crystal	space group	system	theory	result
Hg<sub>4</sub>SiSe<sub>6</sub>	Cc	-	ML-r2SCAN	hole eff. mass 1.00 m0
Sc<sub>2</sub>Zn<sub>3</sub>Ge	Pmc2<sub>1</sub>	(130) facet	ML-r2SCAN	workfunction 4.00 eV